Estimates, from a fitted model

For each compound: ML-estimated electron work function [eV]; ML-estimated total thermal conductivity [W/(m K)]; ML-estimated enthalpy of formation ΔH_f [eV/atom]; ML-estimated melting point [kelvin]
EuCu, 2.9 18.6 -0.17 900
NaCa₄(BN₂)₃, 3.2 4.04 -1.2 1700
Gd2H2C, 3.0 5.5 -0.64 1500